Machine-learning estimates, not calculations

HfZrO$_4$ (HZO) in Pc, tungsten substituting for hafnium next to tellurium substituting for oxygen, an ordered alloy; ML-HSE06 (remark: shallow levels aren't counted); trap level E$_t$ − E$_v$ (4-/5-): 5.46 eV
monoclinic HfO2 in P21/c, In on Hf's site next to interstitial K; ML-predicted HSE06; binding energy (isolated defects minus complex) for neutral pair from neutral constituents: 5.53 eV
diamond cubic Si in Fd-3m, Al on Si's site next to Bi on Si's site; surrogate HSE06; binding energy (isolated defects minus complex) for ($\mathrm{Al_{Si}}$-$\mathrm{Bi_{Si}}$)$^{0}$ formed from $\mathrm{Al_{Si}}^{-}$ + $\mathrm{Bi_{Si}}^{+}$: 0.67 eV
bixbyite yttrium oxide, niobium substituting for yttrium next to calcium substituting for yttrium; ML-estimated HSE06; binding energy (isolated defects minus complex) for ($\mathrm{Ca_{Y}}$-$\mathrm{Nb_{Y}}$)$^{+}$ formed from $\mathrm{Ca_{Y}}^{-}$ + $\mathrm{Nb_{Y}}^{2+}$: 0.69 eV
InP (indium phosphide), chromium interstitial defect next to nitrogen substituting for phosphorus; ML-predicted HSE06 (remark: shallow levels aren't counted); trap depth E$_c$ − E$_t$ (+/0): 0.37 eV
β-Ga2O3 in C2/m, Mo on Ga's site next to Sn on Ga's site; surrogate HSE06; binding energy (isolated defects minus complex) for neutral pair from neutral constituents: -0.03 eV
cubic diamond (carbon), chromium interstitial defect next to a substitutional oxygen impurity; estimated HSE06 (remark: shallow levels aren't counted); trap level E$_t$ − E$_v$ (2+/+): 0.52 eV
2H-tungsten diselenide, iron interstitial defect next to arsenic substituting for tungsten; surrogate HSE06 (remark: shallow levels aren't counted); trap level E$_t$ − E$_v$ (+/0): 0.98 eV
bixbyite indium oxide in Ia$\bar{3}$, fluorine substituting for oxygen next to barium substituting for indium; ML-estimated HSE06; binding energy (isolated defects minus complex) for ($\mathrm{Ba_{In}}$-$\mathrm{F_{O}}$)$^{0}$ formed from $\mathrm{Ba_{In}}^{-}$ + $\mathrm{F_{O}}^{+}$: 0.83 eV
baddeleyite (zirconia), titanium substituting for zirconium next to barium substituting for zirconium; ML-estimated HSE06; binding energy (isolated defects minus complex) for ($\mathrm{Ba_{Zr}}$-$\mathrm{Ti_{Zr}}$)$^{2-}$ formed from $\mathrm{Ba_{Zr}}^{2-}$ + $\mathrm{Ti_{Zr}}^{0}$: 0.68 eV
4H-silicon carbide in P6$_3$mc, ruthenium substituting for silicon next to nitrogen substituting for carbon; estimated HSE06; binding energy (isolated defects minus complex) for ($\mathrm{N_{C}}$-$\mathrm{Ru_{Si}}$)$^{3+}$ formed from $\mathrm{N_{C}}^{+}$ + $\mathrm{Ru_{Si}}^{2+}$: -1.1 eV
BN (boron nitride) in F$\bar{4}$3m, yttrium substituting for boron next to molybdenum substituting for boron; ML-predicted HSE06; binding energy (isolated defects minus complex) for ($\mathrm{Mo_{B}}$-$\mathrm{Y_{B}}$)$^{0}$ formed from $\mathrm{Mo_{B}}^{0}$ + $\mathrm{Y_{B}}^{0}$: 0.61 eV
ZnS in F-43m, As migration by the interstitial mechanism, zinc-blende, charge +1; surrogate r2SCAN; migration barrier: 0.78 eV
GaN (gallium nitride), nickel interstitial defect next to iron substituting for gallium; ML-estimated HSE06; binding energy (isolated defects minus complex) for ($\mathrm{Fe_{Ga}}$-$\mathrm{Ni_{i}}$)$^{2+}$ formed from $\mathrm{Fe_{Ga}}^{0}$ + $\mathrm{Ni_{i}}^{2+}$: 0.17 eV
ZnO (zinc oxide), $\mathrm{As_{i}}$ migration, 1+ charge state; estimated r2SCAN; migration barrier: 0.94 eV
alpha-quartz SiO2 in P3221, Al on Si's site next to Cd on Si's site; estimated HSE06 (remark: shallow levels aren't counted); trap level E$_t$ − E$_v$ (+/0): 0.58 eV
rutile tin dioxide, hydrogen interstitial defect next to beryllium substituting for tin; ML-HSE06 (remark: shallow levels aren't counted); trap level E$_t$ − E$_v$ (+/0): 0.74 eV
β-silicon nitride, nitrogen vacancy defect next to beryllium substituting for silicon; estimated HSE06 (remark: shallow levels aren't counted); trap level E$_t$ − E$_v$ (+/-): 1.34 eV
anatase titanium dioxide, zinc substituting for titanium next to aluminum substituting for titanium; ML-HSE06; binding energy (isolated defects minus complex) for ($\mathrm{Al_{Ti}}$-$\mathrm{Zn_{Ti}}$)$^{3-}$ formed from $\mathrm{Al_{Ti}}^{-}$ + $\mathrm{Zn_{Ti}}^{2-}$: -0.06 eV
hafnon (hafnium silicate), yttrium substituting for silicon next to indium substituting for silicon; ML-predicted HSE06 (remark: shallow levels aren't counted); trap depth E$_c$ − E$_t$ (2+/+): 6.95 eV
wurtzite AlN in P63mc, Fe on Al's site next to interstitial K; surrogate HSE06; binding energy (isolated defects minus complex) for neutral pair from neutral constituents: 3.23 eV
ZnSe (zinc selenide), vacancy-assisted diffusion of substitutional copper on zinc sites, 3- charge state; ML-r2SCAN; migration barrier: 1.35 eV
InGaZnO4 in P2/m, As on In's site next to interstitial Na, an ordered alloy; ML-predicted HSE06 (remark: shallow levels aren't counted); trap level E$_t$ − E$_v$ (3+/+): 2.12 eV
cubic Sc2O3 in Ia-3, B on Sc's site next to Ga on O's site; ML-estimated HSE06; binding energy (isolated defects minus complex) for ($\mathrm{B_{Sc}}$-$\mathrm{Ga_{O}}$)$^{+}$ formed from $\mathrm{B_{Sc}}^{0}$ + $\mathrm{Ga_{O}}^{+}$: 2.76 eV
AlAs (aluminum arsenide), $\mathrm{Nb_{i}}$ migration, 2+ charge state; ML-HSE06; migration barrier: 2.06 eV
2H-tungsten disulfide, copper interstitial defect next to a tungsten vacancy defect; ML-HSE06 (remark: shallow levels aren't counted); trap level E$_t$ − E$_v$ (-/2-): 0.92 eV
tetragonal strontium titanate in I4/mcm, vacancy-assisted diffusion of substitutional fluorine on oxygen sites, 3+ charge state; surrogate r2SCAN; migration barrier: 0.66 eV
rhombohedral lanthanum aluminate, sodium interstitial defect next to potassium substituting for aluminum; ML-HSE06 (remark: shallow levels aren't counted); trap level E$_t$ − E$_v$ (0/-): 1.3 eV
WC-type tantalum nitride in P$\bar{6}$m2, vacancy-assisted diffusion of substitutional gold on nitrogen sites; estimated r2SCAN; migration barrier: 4.44 eV
zinc-blende boron arsenide in F$\bar{4}$3m, vacancy-assisted diffusion of substitutional carbon on boron sites, neutral charge state; ML-predicted r2SCAN; migration barrier: 3.59 eV
θ-alumina in C2/m, $\mathrm{N_{i}}$ migration, 1+ charge state; estimated r2SCAN; migration barrier: 1.54 eV
Ge (germanium), substitutional molybdenum impurity next to a substitutional bismuth impurity; surrogate HSE06; binding energy (isolated defects minus complex) for neutral pair from neutral constituents: 0.55 eV